Rough figures, taken from calculations and perturbed at random.

Q: What is the approximate r2SCAN+rVV10 with HSE06 band edges valence offset (film less substrate) for R-3c Al2O3(0001) on Pnma Sb2Se3(100)? A: about -1.01 eV.
When the hexagonal WS2(0001)/rhombohedral TlBiS2(0001) interface is treated with approximate r2SCAN+rVV10 with HSE06 band edges, the valence offset (film less substrate) is -0.7 eV.
For the valence offset (film less substrate) of the hexagonal MoS2(0001)/cubic CaF2(111) interface, approximate r2SCAN+rVV10 with HSE06 band edges yields about 3.25 eV.
For the valence offset (film less substrate) for P63/mmc MoTe2(0001) on R3m CsGeI3(11-20), the approximate r2SCAN+rVV10 with HSE06 band edges value is 0.55 eV.
Result for F-43m YNiSb(110) on F-43m GaSb(110), approximate r2SCAN+rVV10 with HSE06 band edges level, valence offset (film less substrate): 0.2 eV.
Note on C2/c Li3TaO4(010) on Amm2 BaTiO3(100): valence offset (film less substrate) with approximate r2SCAN+rVV10 with HSE06 band edges is -0.1 eV.
For the tetragonal ZnF2(100)/cubic BP(110) interface, the approximate r2SCAN+rVV10 with HSE06 band edges valence offset (film less substrate) is -3.83 eV.
The approximate r2SCAN+rVV10 with HSE06 band edges valence offset (film less substrate) for P-1 Nb2Se9(010) on R3m MoS2(0001) is -0.46 eV.
With the approximate r2SCAN+rVV10 with HSE06 band edges functional, the valence offset (film less substrate) for the trigonal La2O2Se(01-11)/orthorhombic Cu2CdGeS4(010) interface works out to about 0.75 eV.
Note that the approximate r2SCAN+rVV10 with HSE06 band edges valence offset (film less substrate) for the hexagonal InGaO3(11-20)/cubic Mg3P2(100) interface is -2.24 eV.
Approximate r2SCAN+rVV10 with HSE06 band edges puts the valence offset (film less substrate) for Fdd2 Sr3P4(110) on Pnma CaZrO3(010) at 3.18 eV.
Approximate r2SCAN+rVV10 with HSE06 band edges | I41/a SrMoO4(001) on I4/mmm SrO2(001) | valence offset (film less substrate) | -2.04 eV
If you need the valence offset (film less substrate) for the orthorhombic BaCO3(100)/rhombohedral Ga2O3(10-11) interface, approximate r2SCAN+rVV10 with HSE06 band edges gives about -0.26 eV.
The valence offset (film less substrate) obtained with approximate r2SCAN+rVV10 with HSE06 band edges for the cubic SrMnO3(100)/cubic Mg2Si(111) interface is -1.5 eV.
